Estimates, from a fitted model

The room-temperature ML-estimated lattice constant of I$_2$SSb$_2$ [#166] comes to 5.933 Å.
For Sr10RhCd3 (P63/mmc): ML-estimated lattice constant a ≈ 9.6 Å